Sr3In2O5F2 (I4/mmm), V_In
functional: ML-DD-RSH-CAM
remark: further charges may be stable
(+/0) defect level above the top of the valence band: 1.7 eV

NbS3 (niobium trisulphide) (P-1), F_S
functional: ML-r2SCAN+rVV10 with HSE06 band edges
remark: further charges may be stable
(+/0) defect level above the top of the valence band: 0.4 eV

YScO3 (yttrium orthoscandate) (P6_3cm), Zr_Sc
functional: ML-HSE06
remark: further charges may be stable
(+/0) defect level above the top of the valence band: 4.2 eV

BeCdZn2P4 (Pc), V_P
functional: ML-HSE06
remark: further charges may be stable
(+/0) defect level above the top of the valence band: 0.7 eV

GeFeN2 (P3m1), As on Ge's site
functional: ML-r2SCAN with HSE06 band edges
remark: further charges may be stable
(+/0) defect level above the top of the valence band: 1.4 eV

Ag4CdP12 (Pbcn), Al on P's site
functional: ML-HSE06
remark: further charges may be stable
(+/0) defect level above the top of the valence band: 0.2 eV

CuB2O4 (copper(II) metaborate) (Pbcn), Cr_Cu
functional: ML-r2SCAN with HSE06 band edges
remark: further charges may be stable
(+/0) defect level above the top of the valence band: 2.3 eV

Be2SiON2 (Cmc2_1), Co_Be
functional: ML-r2SCAN with HSE06 band edges
remark: further charges may be stable
(+/0) defect level above the top of the valence band: 1.6 eV

Li2GeSeS2 (Cmc2_1), Ni_Li
functional: ML-DD-RSH-CAM
remark: further charges may be stable
(+/0) defect level above the top of the valence band: 2.7 eV

Ba2Ti4O9F2 (C2/m), V_F
functional: ML-HSE06
remark: further charges may be stable
(+/0) defect level above the top of the valence band: 3.9 eV

Bi2Se3 (C2/m), Se on Bi's site
functional: ML-HSE06
remark: further charges may be stable
(+/0) defect level above the top of the valence band: 0.6 eV

ordered Mg0.5Cd0.5Te0.25Se0.75 (C2), Ho_Cd
functional: ML-HSE06
remark: further charges may be stable; 4f levels left out
(+/0) defect level above the top of the valence band: 2.4 eV

BaSnO3 (barium metastannate) (Pm-3m), H_i
functional: ML-DD-RSH-CAM
remark: further charges may be stable
(+/0) defect level above the top of the valence band: 3.7 eV

K3La3ZnSi4S15 (R3), La_K
functional: ML-HSE06
remark: further charges may be stable
(+/0) defect level above the top of the valence band: 3.0 eV

CaSnF4 (P4/mmm), O_F
functional: ML-DD-RSH-CAM
remark: further charges may be stable
(+/0) defect level above the top of the valence band: 1.8 eV

Sr3Lu4O9 (R32), V_Sr
functional: ML-HSE06
remark: further charges may be stable
(+/0) defect level above the top of the valence band: 0.4 eV

In5As3S3 (Pmm2), As_In
functional: ML-r2SCAN with HSE06 band edges
remark: further charges may be stable
(+/0) defect level above the top of the valence band: 0.7 eV

Ag3NbSe2S2 (Cmm2), Cl_Se
functional: ML-r2SCAN+rVV10 with HSE06 band edges
remark: further charges may be stable
(+/0) defect level above the top of the valence band: 1.2 eV

ordered PbZr0.5Ti0.5O3 (R3m), H_O
functional: ML-HSE06
remark: further charges may be stable
(+/0) defect level above the top of the valence band: 3.2 eV

Li2O2 (P63/mmc), Cl on O's site
functional: ML-r2SCAN with HSE06 band edges
remark: further charges may be stable
(+/0) defect level above the top of the valence band: 0.9 eV

Sr2CuO2Br (R-3m), N_O
functional: ML-DD-RSH-CAM
remark: further charges may be stable
(+/0) defect level above the top of the valence band: 1.7 eV

double perovskite Sr2InNbO6 (P2_1/c), La_Sr
functional: ML-r2SCAN with HSE06 band edges
remark: further charges may be stable
(+/0) defect level above the top of the valence band: 4.5 eV

BiCuPdSe3 (P2_12_12_1), H_i
functional: ML-HSE06
remark: further charges may be stable
(+/0) defect level above the top of the valence band: 0.9 eV

BaSi7P10 (P1), C_P
functional: ML-HSE06
remark: further charges may be stable
(+/0) defect level above the top of the valence band: 0.0 eV